Approximate values from a learned model for possibly hypothetical materials.

Q: What does ML-r2SCAN+rVV10 give for paired Dy-on-Y and Y-on-Dy antisites in K3Dy2YS6 [C2/m] (charge: 0)?
A: The formation energy of a close antisite pair is 0.04 eV.

Q: What does ML-DFT-r2SCAN give for Ti2GaAl6 [C2/m]?
A: The incompressibility is 110 GPa.

Q: What does ML-HSE06 on a learned potential's paths give for interstitial Zn (Zn_i) diffusion in zinc fluoride (ZnF2) [P4_2/mnm] (ion charge: 2, path: the easiest)?
A: The diffusion barrier is 0.43 eV.

Q: What does ML-DFT-r2SCAN give for Ir2Ni3Ag7Al4Ge2 [P4/nmm]?
A: The enthalpy of formation is -0.31 eV/atom.

Task: estimate the ML-DD-r2SCANH with spin-orbit coupling result for La4SbTe4I [P-1].
Answer: estimated band gap 1.15 eV

Task: estimate the ML-r2SCAN+rVV10 result for MgB7(011) with a PdAs2(100) overlayer (remark: this method failed a lab check).
Answer: W_sep 2.14 J/m²

Task: estimate the ML-DFT-HSE06 result for barium aluminate (BaAl2O4) [P2_1/c].
Answer: estimated band gap 6.07 eV

Task: estimate the ML-DFT-HSE06 result for F on O's site in PbVTeO6 [P-31c] (remark: further charges may be stable).
Answer: (+/0) level relative to the valence band maximum 1.36 eV